ML estimates for known or invented materials:

[ML-r2SCAN meta-GGA] MgMoGe3 (P63/mmc): E_form = 0.00 eV/atom
[ML-r2SCAN meta-GGA] MgNbRuRh (P4mm, #99): E_form = -0.48 eV/atom
[ML-r2SCAN meta-GGA] La2Ta2O7F2 (P4_2/m, #84): E_form = -3.59 eV/atom
[ML-r2SCAN meta-GGA] Cs24Pr8GaSb15O48 (P3m1, #156): E_form = -2.09 eV/atom
[ML-r2SCAN+rVV10] HfK4Sn4 (C2/m, #12): E_form = -0.29 eV/atom
[ML-HSEsol] AuAg26Rh26Br (R3m): E_form = 0.09 eV/atom
[ML-r2SCAN+rVV10] Ce10Zn2SiSb6As4 (Cm, #8): E_form = -1.23 eV/atom
[ML-HSE06 hybrid DFT] KGaGe3O8 (R-3m): E_form = -1.79 eV/atom
[ML-r2SCANh] BaZnSnSe4 (Cc): E_form = -1.17 eV/atom
[ML-r2SCAN meta-GGA] Hf4Nb3Cu2B22 (C2/m, #12): E_form = -0.61 eV/atom
[ML-r2SCAN meta-GGA] Y4Zn5Sb8Ir7Au2 (Cm, #8): E_form = -0.60 eV/atom
[ML-r2SCAN+U] Ca3Mg2Fe(TiO3)6 (P-1, #2): E_form = -3.24 eV/atom
[ML-r2SCAN meta-GGA] CaPd4CuAl2 (R-3m, #166): E_form = -0.68 eV/atom
[ML-revTPSS] Co21In2B6 (Fm-3m, #225): E_form = -0.18 eV/atom
[ML-r2SCAN+rVV10] TiV2MoO10 (C2, #5): E_form = -2.53 eV/atom
[ML-r2SCAN+rVV10] Zr2CdCu3As6 (I-42m, #121): E_form = -0.46 eV/atom